Calculated results with some random noise added

The complex formed by a H interstitial defect and a H interstitial defect in zinc blende SiC was studied in approximate hybrid DFT (HSE06), where its pair binding energy (positive if bound) for (H(i)-H(i))^{×} formed from H(i)′ + H(i)^{•} equals 1.51 eV.
The complex formed by Ca substituting for Al and F substituting for O in α-Al2O3 was studied in approximate hybrid DFT (HSE06), where its pair binding energy (positive if bound) for neutral pair from neutral constituents equals 7.88 eV.
Within approximate hybrid DFT (HSE06), the complex formed by B substituting for Ga and interstitial Ga in wurtzite GaN (remark: the host may rearrange around B_Ga–Ga_i(-1)) is found to have a pair binding energy (positive if bound) for (B(Ga)-Ga(i))′ formed from B(Ga)^{×} + Ga(i)^{•} + 2 e⁻ of 3.55 eV.
The complex formed by S substituting for O and an O vacancy in monoclinic HfO2 was studied in approximate hybrid DFT (HSE06) (remark: a level of S_O–v_O may be missing), where its pair binding energy (positive if bound) for (S(O)-V(O))^{••••} formed from S(O)^{••} + V(O)^{••} equals 0.3 eV.